Estimates, from a fitted model

Columns: ML-estimated Debye θ [K]; ML-estimated heat of formation [eV/atom]; ML-estimated Young's modulus [GPa]; ML-estimated highest optical phonon frequency [cm⁻¹]
Sr5Ga5Pb 240 -0.51 58 186
Hf0.7514Ti4.2576Ge2.74Al0.251 430 -0.70 210 377
Ba4La3Nb2Sb3O9 260 -2.7 90 625
SrCs2SiTe4 120 -1.1 18 361
B1.9RuC0.1 (space group Pmmn) 700 -0.27 370 910
In0.36Fe0.64Sb 280 -0.08 110 220
Pr1.7Nd0.3Mn17C1.77 370 -0.14 160 497
TiAgSb 230 -0.32 100 240